{"compound": "film of Ru(0001) on WO2(111) (tugarinovite type)", "method": "ML-r2SCAN+rVV10", "remark": "this method failed a lab check", "reversible work per unit area to separate the interface into two free surfaces [J/m^2]": 2.46}